Surrogate-model predictions

According to ML-HSE06, the nearest-neighbour configuration of the Ca_In substitutional defect and substitutional N on the O site in bixbyite In2O3 (remark: shallow levels aren't counted) has a +2/+1 level relative to the VBM of 1.76 eV. At the estimated HSE06 level, Se on As's site next to Si on Ga's site in zinc-blende GaAs (remark: shallow levels aren't counted) shows a +2/0 thermodynamic level (from VBM) of 1.11 eV. At the estimated HSE06 level, substitutional Ta on the Ga site with one N atom in an interstitial position as its nearest neighbour in wurtzite GaN (remark: shallow levels aren't counted) shows a ε(+1/0) referenced to the valence band edge of 2.87 eV. According to surrogate HSE06, the nearest-neighbour configuration of one Cu atom in an interstitial position and an empty Si lattice site in α-quartz SiO2 [P3221] (remark: shallow levels aren't counted) has a location of ε(-1/-2) above the valence band edge of 5.02 eV. According to ML-estimated HSE06, the Co_i-Mn_i complex in α-Al2O3 (remark: shallow levels aren't counted) has a location of ε(+1/0) above the valence band edge of 6.39 eV. According to ML-estimated HSE06, C on O's site next to interstitial Co in ceria (CeO2) [Fm-3m] (remark: shallow levels aren't counted) has a (+5/+3) level measured from the valence band maximum of 1.95 eV. According to ML-predicted HSE06, one Na atom in place of a host Si atom as a nearest neighbour of the Si monovacancy in β-Si3N4 [P63/m] (remark: shallow levels aren't counted) has a -6/-7 level, VBM-referenced of 4.3 eV. According to ML-estimated HSE06, the 1NN complex of Ga on the P sublattice with the Mn interstitial in zinc-blende InP (remark: shallow levels aren't counted) has a position of the +1/0 level above the VBM of 0.56 eV. According to ML-HSE06, the Zn-on-Ga substitution directly beside the Be_Zn substitutional defect in crystalline InGaZnO4, with Ga and Zn ordered in rows (remark: shallow levels aren't counted) has a 0/-1 ionization level above the VBM of 0.8 eV. At the surrogate HSE06 level, Al at a Mo site next to Ca replacing a Mo atom in 2H-MoS2 (remark: shallow levels aren't counted) shows a E(-2/-3) − E_VBM of 1.12 eV. According to surrogate HSE06, the 1NN complex of a single Li interstitial with the B monovacancy in cubic BN (remark: shallow levels aren't counted) has a transition level above valence band (+1/0) of 0.58 eV. According to ML-predicted HSE06, the Fe_i-K_i complex in hafnon, HfSiO4 (remark: shallow levels aren't counted) has a ε(+3/+2) referenced to the valence band edge of 2.31 eV.